Q: What does ML-HSE06 + SOC give for In0.25Al0.75Sb/InAs on AlAs0.25Sb0.75(001) (remark: this method failed a lab check)?
A: The hole barrier from the first layer into the second is 0.46 eV.

Q: What does ML-r2SCAN+U give for the (011) surface of NbVO4 [P2/c]?
A: The surface energy is 1.21 J/m².